Estimated by a model fitted to DFT

estimated HSE06 gives the As_C-Se_C pair in C (space group Fd-3m) (remark: shallow levels aren't counted) a +2/+1 thermodynamic level (from VBM) of 1.41 eV.
ML-predicted HSE06 predicts that the 1NN complex of Sc at a site normally held by Si with the Si interstitial in alpha-quartz SiO2 (space group P3221) (remark: shallow levels aren't counted) has a depth of the +2/+1 level below the CBM of 7.41 eV.
estimated HSE06 predicts that the Nb_Ga-Ga_i complex in β-Ga2O3 (space group C2/m) has a binding energy (attraction positive) for Nb_Ga(+2) + Ga_i(+3) → Nb_Ga–Ga_i(+5) of -1.58 eV.
ML-predicted HSE06 gives As migration by the interstitial mechanism in Y3Al5O12 (space group Ia-3d) (garnet, charge +3) a migration energy of 1.3 eV.
ML-predicted HSE06 gives Cr on Ge's site next to Sc on Si's site in zinc-blende SiGe (space group F-43m) (an ordered alloy) a stabilization energy of the pair in Cr_Ge(+2) + Sc_Si(-1) → Cr_Ge–Sc_Si(+1) of 1.12 eV.
ML-predicted HSE06 gives a Ni atom at an interstitial site beside an extra, interstitial Na atom in silicon a E_B (neutral) of 0.06 eV.
ML-estimated HSE06 predicts that substitutional Sb on the Ga site and substitutional Sn on the Ga site side by side in InGaZnO4 (space group P2/m) (an ordered alloy) (remark: shallow levels aren't counted) has a position of the +3/+2 level above the VBM of 2.89 eV.
ML-predicted HSE06 predicts that a nearest-neighbor pair of an extra, interstitial beryllium atom and rhenium on the tungsten site in bulk 2H-WS2 (remark: shallow levels aren't counted) has a (+1/0) level measured from the valence band maximum of 1.29 eV.
estimated HSE06 predicts that a N atom at an interstitial site beside Lu on the Hf site in HfO2 (space group Pca21) has a binding energy of the neutral pair of 2.36 eV.
estimated HSE06 gives Zn replacing an In atom next to a vacant In site in bixbyite In2O3 a binding energy (positive if they attract) (between neutral defects) of 1.29 eV.
ML-predicted HSE06 predicts that Sn on the Mo site beside substitutional C on the S sublattice in molybdenite (MoS2) (space group P63/mmc) has a complex binding energy with E_F at the conduction band's bottom of -0.37 eV.
estimated HSE06 gives the 1NN complex of Sb on the Al sublattice with the F-on-O substitution in α-Al2O3 a binding energy for E_F pinned at mid-gap of -0.34 eV.
estimated HSE06 predicts that a single Cl interstitial as a nearest neighbour of Ge occupying one Al site in wurtzite AlN (remark: shallow levels aren't counted) has a (0/-2) level measured from the valence band maximum of 4.92 eV.
surrogate HSE06 predicts that La on the B sublattice in the first coordination shell of a single Sr atom replacing B in h-BN (space group P63/mmc) has a complex binding energy for total charge +1 of 2.21 eV.
surrogate HSE06 predicts that Sc on In's site next to Te on As's site in In0.5Ga0.5As, with In and Ga in alternate (001) planes (the real alloy is mostly random) has a pair binding energy at total charge +1 of 0.05 eV.
ML-estimated HSE06 gives a single P atom replacing Hf in the first coordination shell of the Sb-on-Hf substitution in HfZrO4 (space group Pc) (an ordered alloy) a charge-conserving binding energy for P_Hf(-3) + Sb_Hf(-1) → P_Hf–Sb_Hf(-4) of 0.17 eV.
estimated r2SCAN predicts that La in interstitial configuration in the +3 charge state in CaF2 (space group Fm-3m) (fluorite-type) has a migration barrier of 3.08 eV.
ML-predicted HSE06 gives a nearest-neighbor pair of a Ga interstitial and Y at a Ga site in wurtzite GaN (space group P63mc) a binding energy of the pair in charge state +1 of 0.36 eV.
ML-predicted HSE06 predicts that Sc on Cu's site next to interstitial Na in cuprite Cu2O (remark: shallow levels aren't counted) has an energy of the +2/+1 transition above the valence band top of 0.96 eV.
ML-predicted HSE06 predicts that diffusing Be interstitials carrying total charge 0 in La2O3 (hexagonal) has a kinetic barrier to long-range diffusion of 1.1 eV.
estimated HSE06 gives the C_i defect with one H atom in an interstitial position as its nearest neighbour in monoclinic ZrO2 a neutral-state association energy of 2.52 eV.
ML-predicted r2SCAN predicts that mobile interstitial W carrying total charge 0 in SiC (3C) has a long-range migration barrier of 2.03 eV.
ML-r2SCAN predicts that In migration by the interstitial mechanism in ZnTe (space group F-43m) (zinc-blende, charge +1) has a rate-limiting migration barrier of 0.97 eV.
estimated HSE06 predicts that C on O's site next to interstitial N in MgO (space group Fm-3m) has a complex binding energy with E_F at mid-gap of 2.47 eV.
ML-predicted HSE06 gives the Nb_Zn-S_O complex in zincite (ZnO) a complex binding energy for total charge +3 of -0.11 eV.
estimated r2SCAN gives the +4 state of Ti interstitial in Si3N4 (β-phase) a migration barrier of 0.58 eV.
ML-HSE06 gives a nearest-neighbor pair of In in place of one Si atom and Ag substituting for Hf in HfSiO4 (space group I41/amd) a binding energy (positive if they attract) (Ag_Hf(-2) + In_Si(-1) → Ag_Hf–In_Si(-3)) of -0.26 eV.
ML-HSE06 gives Ti substituting for Sc immediately neighbouring the N interstitial in bixbyite Sc2O3 a binding energy for Ti_Sc(+1) + N_i(-1) → Ti_Sc–N_i(0) of 0.91 eV.
estimated HSE06 predicts that the 0 state of the Te interstitial in LiTaO3 (space group R3c) (rhombohedral) has a migration barrier of 0.98 eV.
ML-predicted HSE06 predicts that Y on the Ce site paired with a missing O atom in fluorite CeO2 has a fixed-charge binding energy for Y_Ce(-1) + v_O(+1) → Y_Ce–v_O(0) of 0.5 eV.
ML-estimated HSE06 gives a calcium atom occupying a germanium site paired with a fluorine interstitial in quartz-type GeO2 a binding energy of the complex formed via Ca_Ge(-1) + F_i(-1) → Ca_Ge–F_i(-2) of 0.66 eV.
estimated HSE06 gives a nearest-neighbor pair of Sr in place of one O atom and In in place of one Sr atom in tetragonal SrTiO3 (remark: shallow levels aren't counted) a +7/+6 thermodynamic level (from VBM) of 0.82 eV.